Estimates, from a fitted model

Columns: ML-estimated ΔH_f [eV per atom]; ML-estimated linear thermal expansion coefficient [ppm/°C]; ML-estimated Debye temperature Θ_D [K]; ML-estimated bulk modulus B [GPa]
V3P -0.70 9.0 550 204
KGe3 -0.15 21.8 250 30.9
Sb3O -0.51 15.3 210 48.4
CaSb -1.03 16.5 250 42.0
Al4La -0.39 14.8 400 74
Ca(NaO)2 (space group P-3m1) -2.23 20.6 550 72
Ca2H3F -1.51 17.9 560 53
Mg3EuTe3S -1.44 11.6 210 39.3
Pb3Ti5 -0.27 13.3 220 94
C2H5O7Sm3 -2.19 13.2 380 77
Cu2Si -0.06 16.3 380 134
HgCs3Cl5 -1.81 35.0 100 12.1
CuTa2 0.02 8.1 300 200
PrNaCl4 -2.52 25.1 220 30.2
Eu4Te -0.92 25.6 150 21.9
Sb0.03As0.97 0.01 18.8 270 40.2
MgZrO2 -2.95 8.8 640 178
BaTa0.08I1.92 -1.99 29.4 130 20.8
CdI -0.51 37.7 120 20.0
Mg2Lu -0.09 16.4 270 48.3
NCl5 0.12 36.4 160 7.8
Gd0.5La0.5CoO2.968 -2.58 11.0 450 162
YbCl4 -2.06 24.8 160 16.3
NdBrO3 (space group Pnma, no. 62) -1.81 28.6 290 64